# Properties predicted by machine learning for possibly hypothetical materials (not simulated directly)

Cu2WS4 (P-42m)
functional: ML-r²SCAN and r²SCAN+rVV10
electronic permittivity: 5.8

glassy Ta-Ge-La-O-N (cation ratio Ta:Ge:La = 54:36:10, N/(N+O) = 0.12)
functional: ML-r²SCAN
remark: a learned potential made the glass
formation energy: -2.5 eV/atom

LiHSeO₄ (No. 47), H monovacancy (V_H)
functional: ML-r²SCAN+rVV10 with HSE06 band edges
remark: further charges may be stable
transition level above valence band (0/-1): 2.3 eV

LiPrO₂ (No. 14)
functional: ML-r²SCAN
remark: without LO-TO splitting
top optical phonon: 604 cm⁻¹

bilayer Pt2BiTe2
functional: ML-r²SCAN+rVV10
remark: this method failed a lab check
work of separation: 0.58 J/m²

glassy TiSiOx (Ti:Si = 60:40)
functional: an ML model of a learned potential
density: 3.2 g/cm³

Mo₂SbO₂ (No. 139)
functional: ML-r²SCAN
energy of formation: -1.0 eV per atom

Sc₄Rh₃Ge (No. 47), (001) surface plane
functional: ML-LDA
work function: 4.1 eV

YRhCuAu (Cmmm)
functional: ML-r²SCAN
plasma frequency: 3.6 eV

CrRh₃ (No. 194), one rhodium and one chromium atom with their lattice sites swapped, charge: 0
functional: ML-r²SCAN
energy to exchange two nearby atoms: 0.5 eV

junction between AlGaAs (Al fraction 0.1875) and aluminum phosphide (substrate: In₀.₂₅Al₀.₇₅As(001))
functional: ML-HSE06+SOC
remark: this method failed a lab check
hole barrier from the first layer into the second: 0.7 eV

LiAlGe(110) [F-43m] on gadolinium stannate (110) [Fd-3m]
functional: ML-r²SCAN+rVV10 with HSE06 band edges
remark: 4f levels left out
valence offset (film less substrate): 3.7 eV